Learned estimates of DFT results for possibly hypothetical materials (not simulated directly).

When MnAu2Cu5 [Pbam] is calculated with ML-OFR2, the D_calc is 12.1 g cm⁻³. When TiCo3As4 [Pm] is calculated with ML-r2SCAN+rVV10, the D_calc is 7.78 g cm⁻³.